Compound  Space group  System  Method  Median phonon group velocity (heat-carrying modes) [km s⁻¹]
AgSc4AlTe8  P-42m  temp. 300 K  ML-r2SCAN+rVV10  1.6
Mg4VO5  I4/m  at 300 K  ML-r2SCAN+U  5.4
Mg2InAl3S8  R-3m  temp. 300 K  ML-DFT-r2SCAN  3.5
Tb9Dy3B8O24F12  P3m1  temp. 300 K  ML-DFT-r2SCAN  2.7
Rb4La3ScS8  R-3m  temp. 300 K  ML-r2SCAN+rVV10  2.2
MgWF6  P-1  temp. 300 K  ML-r2SCAN+U  2.6
ZnCoP2S6  P2_1  temp. 300 K  ML-r2SCAN+rVV10  2.7
Ca2Ga2Se2S3  P-3m1  temp. 300 K  ML-r2SCAN+rVV10  2.3